# Values estimated by a neural network for possibly hypothetical materials (not simulated directly)

BeCs3F5 [I4/mcm] by ML-r2SCAN0 -> static dielectric constant 7
F6HfLi2 [P-31m] by ML-r2SCAN and HSE06 -> static dielectric constant 8
Ag2CdZrSe2S2 [Fmm2] by ML-r2SCAN and r2SCAN+rVV10 -> static dielectric constant 11
Fe2O6PdW [C2/m] by ML-r²SCAN -> static dielectric constant 19
Cd2F13GeK2Rb3 [Cm] by ML-r²SCAN -> static dielectric constant 8
Sn3Mo2H6O3F6 [C2/m] by ML-r2SCAN and r2SCAN+rVV10 -> static dielectric constant 11
Ra4SnTe5 [I4] by ML-r2SCAN and r2SCAN+rVV10 -> static dielectric constant 21
SrCdO2 [Pnma] by ML-r2SCANh -> static dielectric constant 15
Co2Na4Ni2S12Sn3 [P1] by ML-r2SCAN+rVV10 -> static dielectric constant 10
ClH2LaO2 [P21/m] by ML-r²SCAN -> static dielectric constant 11
Bi8Ge5O24Si [I-4] by ML-r²SCAN -> static dielectric constant 30
Cs3H5Mg [I4/mcm] by ML-r²SCAN -> static dielectric constant 9
SeSr [P63mc] by ML-HSEsol -> static dielectric constant 8
Ba2BrO4P [Pbcm] by ML-r²SCAN -> static dielectric constant 10
YAsO4 [I41/amd] by ML-r²SCAN -> static dielectric constant 9
CNNaO [Cm] by ML-r²SCAN -> static dielectric constant 4.3
PbCl2·6H2O [P321] by ML-r2SCAN and r2SCAN+rVV10 -> static dielectric constant 10
ClNZr [R-3m] by ML-r2SCAN and r2SCAN+rVV10 -> static dielectric constant 13
Na4P2Se6 [Pbcm] by ML-r2SCAN and r2SCAN+rVV10 -> static dielectric constant 8
albite (AlNaO8Si3) by ML-r²SCAN -> static dielectric constant 5.5
Li4Mn2O8SnTi [P2221] by ML-r2SCAN+U and HSE06 -> static dielectric constant 18
K5Se8Te2YZn6 [P2] by ML-r2SCAN and r2SCAN+rVV10 -> static dielectric constant 10
Ba23PbMo8O48 [P1] by ML-r²SCAN -> static dielectric constant 27
Ca3CrO9Sn2 [C2/m] by ML-r2SCAN+U and HSE06 -> static dielectric constant 25